Estimates from a network trained on simulations for materials that may not exist.

Q: What does ML-HSE06+SOC give for the In0.125Ga0.875As0.25P0.75/InAs heterojunction grown on GaAs(001) (remark: this method failed a lab check)?
A: The hole barrier from the first layer into the second is -0.58 eV.

Task: estimate the ML-HSE06+SOC result for Hg0.375Zn0.0625Cd0.5625Se/CdSe on InAs(001) (remark: this method failed a lab check).
Answer: hole barrier from the first layer into the second 0.21 eV

Q: What does ML-HSE06+SOC give for the In0.5Ga0.5As0.5625P0.4375/AlAs heterojunction grown on GaAs0.75Sb0.25(001) (remark: this method failed a lab check)?
A: The hole barrier from the first layer into the second is 0.34 eV.

Task: estimate the ML-HSE06+SOC result for the In0.0625Al0.125Ga0.8125As0.3125Sb0.6875/GaSb heterojunction grown on InP(110) (remark: this method failed a lab check).
Answer: hole barrier from the first layer into the second -0.31 eV

Q: What does ML-HSE06+SOC give for the In0.5Al0.0625Ga0.4375As/In0.0625Al0.875Ga0.0625As heterojunction grown on In0.3125Al0.6875As(001) (remark: this method failed a lab check)?
A: The hole barrier from the first layer into the second is 0.42 eV.

Q: What does ML-HSE06+SOC give for the In0.8125Ga0.1875As0.625Sb0.375/In0.125Al0.875As0.375Sb0.625 heterojunction grown on GaSb(001) (remark: this method failed a lab check)?
A: The hole barrier from the first layer into the second is 0.25 eV.

Q: What does ML-HSE06+SOC give for the InGaAs (81.25% In)/Hg0.25Zn0.25Mg0.5Se heterojunction grown on InP(001) (remark: this method failed a lab check)?
A: The hole barrier from the first layer into the second is 1.07 eV.

Q: What does ML-HSE06+SOC give for In0.375Ga0.625As/AlAs0.5625P0.4375 on GaAs(001) (remark: this method failed a lab check)?
A: The hole barrier from the first layer into the second is 0.87 eV.

Q: What does ML-HSE06+SOC give for the Hg0.125Zn0.375Cd0.5S0.4375Se0.5625/InAlP (56.25% In) heterojunction grown on GaAs(001) (remark: this method failed a lab check)?
A: The hole barrier from the first layer into the second is -0.19 eV.

Task: estimate the ML-HSE06+SOC result for the In0.375Ga0.625As0.125Sb0.875/AlSb heterojunction grown on AlAs0.55Sb0.45(001) (remark: this method failed a lab check).
Answer: hole barrier from the first layer into the second 0.49 eV

Q: What does ML-HSE06+SOC give for the Al0.625Ga0.375As0.875P0.125/GaAsSb (43.75% Sb) heterojunction grown on InP(001) (remark: this method failed a lab check)?
A: The hole barrier from the first layer into the second is -0.58 eV.

Q: What does ML-HSE06+SOC give for the GaP/In0.25Al0.75As0.4375P0.5625 heterojunction grown on Si0.875Sn0.125(110) (remark: this method failed a lab check)?
A: The hole barrier from the first layer into the second is 0.26 eV.

Task: estimate the ML-HSE06+SOC result for GaSb/Al0.375Ga0.625As0.3125Sb0.6875 on GaSb(001) (remark: this method failed a lab check).
Answer: hole barrier from the first layer into the second 0.22 eV

Task: estimate the ML-HSE06+SOC result for the InAs/HgMgSe (12.5% Hg) heterojunction grown on GaSb(001) (remark: this method failed a lab check).
Answer: hole barrier from the first layer into the second 1.28 eV

Q: What does ML-HSE06+SOC give for ZnTe/Zn0.1875Cd0.6875Mg0.125Te on Zn0.125Cd0.875Te(001) (remark: this method failed a lab check)?
A: The hole barrier from the first layer into the second is 0.26 eV.

Task: estimate the ML-HSE06+SOC result for the InAsP (25% P)/Al0.3125Ga0.6875As0.8125Sb0.1875 heterojunction grown on Al0.125Ga0.875P(001) (remark: this method failed a lab check).
Answer: hole barrier from the first layer into the second 0.06 eV

Task: estimate the ML-HSE06+SOC result for the In0.625Al0.375As0.8125P0.1875/InAsP (50% P) heterojunction grown on InP(001) (remark: this method failed a lab check).
Answer: hole barrier from the first layer into the second -0.12 eV

Task: estimate the ML-HSE06+SOC result for In0.375Ga0.625As0.75P0.25/GaAs on GaAs(001) (remark: this method failed a lab check).
Answer: hole barrier from the first layer into the second 0.02 eV

Q: What does ML-HSE06+SOC give for the InAs/In0.4375Al0.5625As0.9375Sb0.0625 heterojunction grown on In0.125Al0.875Sb(001) (remark: this method failed a lab check)?
A: The hole barrier from the first layer into the second is 0.02 eV.

Task: estimate the ML-HSE06+SOC result for the AlGaSb (12.5% Al)/Al0.1875Ga0.8125As0.6875Sb0.3125 heterojunction grown on InP(001) (remark: this method failed a lab check).
Answer: hole barrier from the first layer into the second 0.55 eV

Q: What does ML-HSE06+SOC give for the In0.5625Ga0.4375As0.125P0.875/In0.25Al0.625Ga0.125P heterojunction grown on GaAs(001) (remark: this method failed a lab check)?
A: The hole barrier from the first layer into the second is 0.39 eV.

Q: What does ML-HSE06+SOC give for Al0.625Ga0.375Sb/Al0.0625Ga0.9375As on In0.012Al0.988As(110) (remark: this method failed a lab check)?
A: The hole barrier from the first layer into the second is 0.94 eV.

Q: What does ML-HSE06+SOC give for the CdTe/HgCdTe (43.75% Hg) heterojunction grown on CdTe(110) (remark: this method failed a lab check)?
A: The hole barrier from the first layer into the second is -0.23 eV.

Task: estimate the ML-HSE06+SOC result for the In0.3125Al0.6875P0.875Sb0.125/Hg0.5625Zn0.125Mg0.3125S0.875Se0.125 heterojunction grown on GaAs0.5P0.5(001) (remark: this method failed a lab check).
Answer: hole barrier from the first layer into the second 0.79 eV

Task: estimate the ML-HSE06+SOC result for ZnTe/Zn0.75Mg0.25Te on MgSe0.5625Te0.4375(001) (remark: this method failed a lab check).
Answer: hole barrier from the first layer into the second 0.23 eV

Task: estimate the ML-HSE06+SOC result for the Al0.9375Ga0.0625P0.75Sb0.25/AlP heterojunction grown on GaAs(110) (remark: this method failed a lab check).
Answer: hole barrier from the first layer into the second 0.61 eV

Q: What does ML-HSE06+SOC give for MgS0.125Se0.875/In0.1875Ga0.8125Sb on In0.5Al0.5As(001) (remark: this method failed a lab check)?
A: The hole barrier from the first layer into the second is -2.49 eV.

Q: What does ML-HSE06+SOC give for the GaAs/GaP heterojunction grown on GaP(110) (remark: this method failed a lab check)?
A: The hole barrier from the first layer into the second is 0.79 eV.

Task: estimate the ML-HSE06+SOC result for Hg0.0625Mg0.9375Te/InSb on InSb(001) (remark: this method failed a lab check).
Answer: hole barrier from the first layer into the second -1.29 eV

Task: estimate the ML-HSE06+SOC result for the InGaP (50% In)/AlAsSb (12.5% Sb) heterojunction grown on GaAs(001) (remark: this method failed a lab check).
Answer: hole barrier from the first layer into the second -0.22 eV

Q: What does ML-HSE06+SOC give for the GaN/In0.0625Al0.625Ga0.3125N heterojunction grown on Al0.5Ga0.5N(10−10) (remark: this method failed a lab check)?
A: The hole barrier from the first layer into the second is 0.42 eV.

Task: estimate the ML-HSE06+SOC result for the ZnCdSe (25% Zn)/GaSb heterojunction grown on GaSb(110) (remark: this method failed a lab check).
Answer: hole barrier from the first layer into the second -1.46 eV